Estimated by a model fitted to DFT

Formula; Symmetry; System; Functional; Result
alpha-Al₂O₃; -; Cuᵢ–Oᵢ pair; surrogate DFT-HSE06; binding energy (positive if they attract) (Cu_i(-1) + O_i(-2) → Cu_i–O_i(-3)) 0.17 eV
3C-SiC; F4̄3m; Pd_Si–Cuᵢ pair; estimated DFT-HSE06; binding energy (positive if they attract) (Pd_Si(0) + Cu_i(+1) → Pd_Si–Cu_i(+1)) 0.56 eV